Estimated by a model fitted to DFT

Q: What does ML-predicted r²SCAN+rVV10 give for P42/mnm ZnF2(100) on Fm-3m NaI(110)?
A: The interface separation energy is 0.64 J/m².

Q: What does ML-predicted r²SCAN+rVV10 give for Pnma SrNbO3(010) on C2/m Ni3Sn4(001)?
A: The interface separation energy is 1.76 J/m².

Q: What does ML-predicted r²SCAN+rVV10 give for cubic GaAs(111)A with a tetragonal La2O2Te(101) overlayer?
A: The interface separation energy is 0.85 J/m².

Task: estimate the ML-predicted r²SCAN+rVV10 result for orthorhombic Sc2Te3(001) with a tetragonal Hf3Ge2(110) overlayer (remark: this method failed a lab check: work of separation).
Answer: interface separation energy 1.46 J/m²

Q: What does ML-predicted r²SCAN+rVV10 give for a Sc(0001) coating on CaWO4(112) (remark: this method failed a lab check: a work of adhesion's change between two substrates)?
A: The work of interfacial separation per unit area is 2.4 J/m².

Q: What does ML-predicted r²SCAN+rVV10 give for cubic ZrMo2(110) with a hexagonal Co(10-10) overlayer?
A: The interface separation energy is 4.41 J/m².

Q: What does ML-predicted r²SCAN+rVV10 give for cubic ZnS(111)A with a rhombohedral Sb2Te3(0001) overlayer?
A: The interface separation energy is 0.28 J/m².

Task: estimate the ML-predicted r²SCAN+rVV10 result for hexagonal Hf5Ge3(10-11) with an orthorhombic BaPd(010) overlayer.
Answer: interface separation energy 1.78 J/m²

Task: estimate the ML-predicted r²SCAN+rVV10 result for a Pd(001) coating on B-ended NbB2(0001) (remark: this method has passed no lab check, and failed one on pairs that react).
Answer: work of interfacial separation per unit area 4.26 J/m²

Q: What does ML-predicted r²SCAN+rVV10 give for tetragonal PdHg(110) with a hexagonal NbGe2(0001) overlayer?
A: The interface separation energy is 2.37 J/m².

Task: estimate the ML-predicted r²SCAN+rVV10 result for tetragonal Sn(110) with an orthorhombic RuB2(110) overlayer.
Answer: interface separation energy 1.97 J/m²

Q: What does ML-predicted r²SCAN+rVV10 give for orthorhombic SiSe2(010) with a cubic CuAu3(110) overlayer (remark: this method failed a lab check: work of separation)?
A: The interface separation energy is 0.63 J/m².